Output of a DFT surrogate for materials that may not exist (not simulated directly)

[ML-DFT (r2SCAN)] Sr2TaWO6 in I4/m, No. 87: E_form = -2.9 eV/atom